Surrogate-model predictions

With ML-estimated r²SCAN+rVV10, we obtain for the SnSe(100) (Pnma)/tetragonal Cs2HgO2(101) interface a work of separation of 0.23 J/m².